Surrogate-model predictions

We ran ML-HSE06 on N occupying one Te site paired with one Fe atom in an interstitial position at nearest-neighbour distance in ZnTe (F-43m) (remark: shallow levels aren't counted) and found that its ε(+1/0) referenced to the valence band edge is 0.74 eV.

When the Ba_Cu-Sb_Cu complex in Cu2O (Pn-3m) is calculated with ML-predicted HSE06 (remark: shallow levels aren't counted), the +2/+1 level relative to the VBM is 0.74 eV.

We ran surrogate HSE06 on substitutional Re on the Hf site paired with a vacant O site at nearest-neighbour distance in HfZrO4 (Pc) (an ordered alloy) (remark: shallow levels aren't counted) and found that its ε(-1/-2) above the valence band maximum is 4.69 eV.

When a complex of Be substituting for Ge and Mg substituting for Ge in quartz-type GeO2 is calculated with ML-estimated HSE06 (remark: shallow levels aren't counted), the location of ε(+2/+1) above the valence band edge is 0.5 eV.

We ran ML-predicted HSE06 on the Ca_Al-P_Al complex in wurtzite AlN (remark: shallow levels aren't counted) and found that its -1/-3 level, VBM-referenced is 5.39 eV.

We ran ML-estimated HSE06 on a single K interstitial directly beside the H interstitial in quartz (SiO2) (P3221) (remark: shallow levels aren't counted) and found that its +2/0 thermodynamic level (from VBM) is 3.71 eV.

We ran ML-HSE on Al on Ga's site next to interstitial vanadium (V, which isn't a vacancy) in wurtzite GaN (P63mc) (remark: shallow levels aren't counted) and found that its ε(+/0) − E_v is 2.91 eV.

When a complex of a carbon atom at an interstitial site and an extra, interstitial chlorine atom in germanium is calculated with surrogate HSE06 (remark: shallow levels aren't counted), the E(+1/0) − E_VBM is 0.38 eV.